Approximate values from a learned model for known or invented materials

* Fe56C23Ni10Si11 glass: ML-r2SCAN meta-GGA (remark: a learned potential made the glass) mass density 6.96 g/cm3
* amorphous P68Si13La13Ta6 oxide: ML-r2SCAN+rVV10 (remark: a learned potential made the glass) mass density 3.24 g/cm3
* hexagonal Ra6Y2Hf4O17 in P6_3/mmc, hexagonal: ML-HSE06 hybrid DFT ε_inf 3.83
* CuPd(110) on CdF2(110) (fluorite structure): ML-r2SCAN+rVV10 with HSE06 band edges n-type Schottky barrier 1.09 eV
* Ti2CuRh2Se6 in P2/c: ML-r2SCAN meta-GGA incompressibility 81 GPa
* triclinic C7H7N3OS in P-1, triclinic, 300 K: ML-r2SCAN meta-GGA lattice thermal conductivity κ_pure of isotopically pure material 1.62 W m-1 K-1
* monoclinic Sr4GdO(BO3)3 in Cm, monoclinic, neutral Sr vacancy, Sr-rich: ML-r2SCAN meta-GGA defect formation enthalpy ΔHf 9.32 eV
* NiAl(110)/quartz-type GeO2(0001) interface: ML-r2SCAN+rVV10 with HSE06 band edges n-type Schottky barrier 0.53 eV
* In0.75Ga0.25As0.4375P0.5625/Hg0.6875Mg0.3125Se heterojunction on a (001) GaSb substrate: ML-HSE06 with spin–orbit coupling (remark: this method failed a lab check) conduction-band offset (second layer minus the first layer) -0.36 eV
* orthorhombic Ba3Cu2Ag4 in Imma, orthorhombic: ML-r2SCAN meta-GGA (remark: without LO-TO splitting) highest Γ-point phonon frequency 162 1/cm
* cubic Pt3Ga in Pm-3m, cubic: ML-r2SCAN meta-GGA (remark: without LO-TO splitting) highest Γ-point phonon frequency 196 1/cm
* tetragonal Ba2MgZn4Al3 in P-4m2, tetragonal: ML-r2SCAN meta-GGA incompressibility 46.6 GPa
* rhombohedral CdAs2Se4 in R-3m, rhombohedral, S incorporated on the As sublattice: an ML model of the study of a defect (r2SCAN+rVV10, against HSE06's band edges) (remark: further charges may be stable) defect formation energy for a midgap Fermi level, minimized over the allowed atomic chemical potentials 0.82 eV
* amorphous 64Ta2O5-36Sc2O3 (mol%): ML-r2SCAN+rVV10 (remark: a learned potential made the glass) mass density 6.78 g/cm3
* monoclinic Ag3AsTe2O2 in C2, monoclinic: ML-r2SCAN+rVV10 formation enthalpy -0.38 eV atom⁻¹
* orthorhombic Rb2WSe4(1 0 0) surface in Pnma, orthorhombic, from the bulk band edges: ML-HSE06 hybrid DFT VBM depth below vacuum 5.15 eV
* hexagonal La in P6_3/mmc, hexagonal, S as a dilute alloying solute: ML-r2SCAN meta-GGA E_sol relative to the pure solute element -2.73 eV
* monoclinic AlN15Se16 in P2_1, monoclinic: ML-r2SCAN meta-GGA ε_inf 4.77
* WMoTe3Se in P-6m2, (11-22) surface: ML-r2SCAN+rVV10 VBM depth below vacuum 4.83 eV
* cubic LiCa3Pb2 in Pn-3m, cubic: ML-r2SCAN meta-GGA electron-phonon resistivity at 300 K 83 μΩ-cm
* monoclinic Ag4MnSe4 in C2, monoclinic: ML-r2SCAN meta-GGA plasma energy ħω_p 1.72 eV
* β-AlIn0.5Ga0.5O3/β-Al0.5In0.25Ga1.25O3 heterojunction on a (010) β-Al0.75Ga1.25O3 substrate: an ML model of a dielectric-dependent hybrid with spin–orbit coupling (remark: this method failed a lab check) valence-band offset (first layer minus the second layer) -0.12 eV
* LiTiO2F in C2/m: ML-PBE0 ε_inf 3.42
* amorphous SiO2/HfO2 interface with 3.6×10¹⁴ neodymium atoms per cm² added as an oxide layer: ML-r2SCAN meta-GGA (remark: a learned potential made the glass; this method failed a lab check; the HfO2 is largely crystalline) Vt shift -0.574 V
* LuTa on amorphous HfO2: ML-r2SCAN meta-GGA (remark: a learned potential made the glass; this method failed a lab check) EWF 3.33 eV
* orthorhombic NbRhTe5 in Cmcm, orthorhombic: ML-r2SCAN, quasi-harmonic to first order average linear CTE at 300 K (r2SCAN) 13.6 10⁻⁶/K
* ZrRhSb in F-43m, S on Sb's site: ML-r2SCAN with HSE06 band edges (remark: further charges may be stable) charge-state transition level (+1/0) referenced to the VBM 1.43 eV
* rhombohedral Co4Ni3(10-14) surface in R-3m, rhombohedral: ML-r2SCAN+rVV10 workfunction 4.72 eV
* monoclinic Bi2TeO5 in P2_1/c, monoclinic, Bi_Te–Te_Bi double antisite, charge: 0: ML-r2SCAN+rVV10 energy required to interchange two atoms on nearby lattice sites 0.76 eV
* trigonal La3RuSb5O14 in P321, trigonal: ML-r2SCAN meta-GGA estimated band gap 0.89 eV
* tetragonal K2Cu3AlTe4 in I-4, tetragonal, 300 K: ML-r2SCAN+rVV10 lattice thermal conductivity κ_pure of isotopically pure material 0.66 W m-1 K-1
* rhombohedral ZnB3As3O in R3m, rhombohedral, temperature: 300: ML-r2SCAN meta-GGA mean κ_lat at 300 K with no phonon–isotope scattering (r2SCAN phonon BTE) 29.2 W m-1 K-1